Machine-learning estimates, not calculations

At the estimated r²SCAN+rVV10 level, the Pd$_{13}$Te$_3$(100)/ScPtSb(100) interface (remark: this method failed a lab check: work of separation) shows a work of separation of 2.65 J/m2.

According to estimated r²SCAN+rVV10, P42/mnm RuO2(110) on Fm-3m YH2(111) has a work of separation of 4.27 J/m2.

At the estimated r²SCAN+rVV10 level, the Hf(10$\bar{1}$0)/In$_4$Se$_3$(100) interface (remark: this method failed a lab check: work of separation) shows a work of separation of 2.7 J/m2.

According to estimated r²SCAN+rVV10, the Ta$_2$AlC(0001)/AlN(10$\bar{1}$0) interface (remark: this method failed a lab check: work of separation) has a work of separation of 2.9 J/m2.

According to estimated r²SCAN+rVV10, the Ni(110)/Ni$_2$Si(100) interface has a work of separation of 4.67 J/m2.

At the estimated r²SCAN+rVV10 level, the Zn(0001)/BP(110) interface (remark: this method failed a lab check: work of separation) shows a work of separation of 1.28 J/m2.

At the estimated r²SCAN+rVV10 level, the Ba$_3$P$_2$O$_8$(01$\bar{1}$5)/HfSiO$_4$(101) interface shows a work of separation of 1.76 J/m2.

According to estimated r²SCAN+rVV10, the LaCuO$_2$(01$\bar{1}$2)/Gd$_3$BiO$_3$(100) interface has a work of separation of 1.28 J/m2.

According to estimated r²SCAN+rVV10, In(101) deposited on Sn-terminated Ti$_2$SnC(0001) (211 MAX structure) (remark: this method has passed no lab check, and failed one on pairs that react) has a work of separation of 1.36 J/m2.

According to estimated r²SCAN+rVV10, P4/nmm LiOH(001) on R-3 BiI3(01-12) has a work of separation of 0.19 J/m2.

According to estimated r²SCAN+rVV10, the TiO$_2$(100) [P4$_2$/mnm]/SrO(100) interface has a work of separation of 0.5 J/m2.

According to estimated r²SCAN+rVV10, the CrB(111)/Ir$_2$P(100) interface has a work of separation of 5.49 J/m2.